Estimated by a model fitted to DFT

## C2/m Sc₂Si₂O₇(110) covered by I4/mmm TiAl₃(001)
estimated r2SCAN+rVV10 results
remark: this method failed a lab check: work of separation
work of separation per unit area: 1.28 J m-2

## P6₃/mcm Hf₅Si₃(0001) covered by Fm3̄m Rh(111)
estimated r2SCAN+rVV10 results
work of separation per unit area: 4.86 J m-2

## I4/mmm Cs2HgO2(101) on Pm-3m TlBr(110)
estimated r2SCAN+rVV10 results
work of separation per unit area: 0.44 J m-2

## R3̄m GeSb₂Te₄(0001) covered by Fd3̄m Bi₂Ir₂O₇(111)
estimated r2SCAN+rVV10 results
remark: this method failed a lab check: work of separation
work of separation per unit area: 0.88 J m-2

## Ag(111)–YPO₄(100) (zircon structure) interface
estimated r2SCAN+rVV10 results
remark: this method failed a lab check: a work of adhesion's change between two substrates
interface separation energy: 0.66 J m-2

## Pm-3m Ca3SnO(100) on P42/mnm ZnSb2O6(100)
estimated r2SCAN+rVV10 results
work of separation per unit area: 2.05 J m-2

## Pnma TiSi(110) on P63/mcm Ti5Si3(10-10)
estimated r2SCAN+rVV10 results
work of separation per unit area: 4.32 J m-2

## P-3m1 NiTe2(0001) on Pm-3m SmRh(110)
estimated r2SCAN+rVV10 results
work of separation per unit area: 1.89 J m-2

## Pm-3m LaSn3(100) on Fm-3m BaSe(100)
estimated r2SCAN+rVV10 results
remark: this method failed a lab check: work of separation
work of separation per unit area: 1.06 J m-2

## I4₁/amd Sn(110) covered by I4/mmm NbPd₃(101)
estimated r2SCAN+rVV10 results
work of separation per unit area: 3.19 J m-2

## P6₃/mmc Ti₃Al(101̄0) covered by Pm3̄m ScRh₃(111)
estimated r2SCAN+rVV10 results
work of separation per unit area: 5.2 J m-2

## Sc(0001)–MoC(101̄1) (tungsten carbide structure) interface
estimated r2SCAN+rVV10 results
remark: this method has passed no lab check, and failed one on pairs that react
interface separation energy: 3.76 J m-2